Learned estimates of DFT results for possibly hypothetical materials

ScFeRuP2 (I-4m2) | ML-r²SCAN | incompressibility 192 GPa
CaAu2Cu3 (C2/m) | ML-r²SCAN | incompressibility 100 GPa